Surrogate-model predictions

When O on the Si site paired with a Si vacancy in charge state -2 in SiC (3C) is calculated with surrogate r2SCAN, the migration enthalpy is 5.69 eV.
When a complex of a single As atom replacing O and Mg substituting for Hf at nearest-neighbour separation in monoclinic HfO2 is calculated with ML-predicted HSE06 (remark: shallow levels aren't counted), the transition level above valence band (+1/-1) is 2.94 eV.
We ran ML-predicted HSE06 on interstitial Co next to interstitial F in diamond cubic Si and found that its binding energy with the Fermi level at the conduction band's bottom is 0.89 eV.
We ran estimated HSE06 on the N_O-V_Hf pair in HfZrO4 (space group Pc) (an ordered alloy) and found that its binding energy of the complex formed via N_O(+3) + v_Hf(0) → N_O–v_Hf(+3) is 5.52 eV.